BaIn₆Ir₂Pt₂ (Cmcm, orthorhombic) | ML-DFT-r2SCAN | ΔHf -0.5 eV/atom
Ba₂CaPb₂Sn₄ (C2/m, monoclinic) | ML-r²SCAN+rVV10 | ΔHf -0.6 eV/atom
RuFe4In5 (Pmmm) | ML-DFT-r2SCAN | ΔHf 0.1 eV/atom
AgCdInSiP₂S₂ (I-4, tetragonal) | ML-DFT-HSE06 | ΔHf -0.4 eV/atom
FeSbO₃ (P6₃/mmc, hexagonal) | ML-DFT-r2SCAN | ΔHf -1.4 eV/atom
Cs10Zn3Cd2Te10 (P-1) | ML-r²SCAN+rVV10 | ΔHf -1.0 eV/atom
IrGa3 (P63/mmc) | ML-DFT-r2SCAN | ΔHf -0.3 eV/atom
LuYB2O6 (C2/m) | ML-DFT-r2SCAN | ΔHf -3.3 eV/atom
CuNi11Al (C2/m) | ML-DFT-r2SCAN | ΔHf -0.1 eV/atom
Mg5Zn5GaPd4Au3 (P4/mmm) | ML-DFT-r2SCAN | ΔHf -0.5 eV/atom
ZrNbN3 (C2221) | ML-DFT-r2SCAN | ΔHf -1.4 eV/atom
garnet-type Sr₃Y₂Ge₃O₁₂ | ML-DFT-r2SCAN | ΔHf -2.9 eV/atom
ordered ZrGa₀.₅Al₁.₅ (R-3m, rhombohedral) | ML-DFT-r2SCAN | ΔHf -0.6 eV/atom
C₂H₆PONSCl₂ (P-1, triclinic) | ML-r²SCAN+rVV10 | ΔHf -0.5 eV/atom
Ra₂GdPaO₆ (Fm-3m, cubic) | ML-DFT-r2SCAN | ΔHf -3.5 eV/atom
YAlSn4 (F-43m) | ML-DFT-r2SCAN | ΔHf -0.1 eV/atom